BL CoPtTe4
functional: ML-r2SCAN+rVV10
remark: this method failed a lab check
work of adhesion: 0.720 J m-2

BL LiTeBr
functional: ML-r2SCAN+rVV10
remark: this method failed a lab check
work of adhesion: 0.278 J m-2

BL TaFeTe4
functional: ML-r2SCAN+rVV10
remark: this method failed a lab check
work of adhesion: 0.360 J m-2

BL AgAlP2Se6
functional: ML-r2SCAN+rVV10
remark: this method failed a lab check
work of adhesion: 0.257 J m-2

bilayer CuC3NH4I
functional: ML-r2SCAN+rVV10
remark: this method failed a lab check
work of adhesion: 0.224 J m-2

BL CdC4Se2H4Cl2
functional: ML-r2SCAN+rVV10
remark: this method failed a lab check
work of adhesion: 0.259 J m-2

bilayer VCuP2Se6
functional: ML-r2SCAN+rVV10
remark: this method failed a lab check
work of adhesion: 0.272 J m-2

BL LiTa2Se4
functional: ML-r2SCAN+rVV10
remark: this method failed a lab check
work of adhesion: 0.384 J m-2

BL NbReS4
functional: ML-r2SCAN+rVV10
remark: this method failed a lab check
work of adhesion: 0.354 J m-2

BL SeO2
functional: ML-r2SCAN+rVV10
remark: this method failed a lab check
work of adhesion: 0.340 J m-2

BL PbCr2Te4
functional: ML-r2SCAN+rVV10
remark: this method failed a lab check
work of adhesion: 0.395 J m-2

BL NbPdS5
functional: ML-r2SCAN+rVV10
remark: this method failed a lab check
work of adhesion: 0.346 J m-2

BL Nb2CSe2
functional: ML-r2SCAN+rVV10
remark: this method failed a lab check
work of adhesion: 0.386 J m-2

bilayer ZnI2
functional: ML-r2SCAN+rVV10
remark: this method failed a lab check
work of adhesion: 0.189 J m-2

BL As2SeO6
functional: ML-r2SCAN+rVV10
remark: this method failed a lab check
work of adhesion: 0.372 J m-2

BL AgBr
functional: ML-r2SCAN+rVV10
remark: this method failed a lab check
work of adhesion: 0.276 J m-2